Estimates, from a fitted model

ML-estimated incompressibility [gigapascals]
TlBi2Te4: 34
SrCaAsF: 49
Li3GdSiMo3O14: 69
Si5Al3: 80
Ga0.25B0.75S1.01O0.015: 30
Co2O3: 240
MoCoC2: 290
Na0.54Ca0.46Mg0.62Ti0.38Si2O6: 110
Sn2SbTeBr9: 12
lithium tetrasilicate: 90
Ni4Os: 240
Ca2Eu5Ni2Sb4As2: 45
Eu0.23C0.77MnO3: 110
Ti6AlSiGe4 (P63/mmc): 130
N2Pd: 130
Sc0.0614Al0.9626Si1.979Ag1.002O6: 130
Ga2HgO4: 160
TeAs2: 46
SnMg: 41
Sc2Pb4O (I41/amd): 66
CaLiInN2: 100
Zn0.91Fe0.09Se: 62
Ce0.04Nd0.96Zn: 52
Na6Cd16Pd7: 64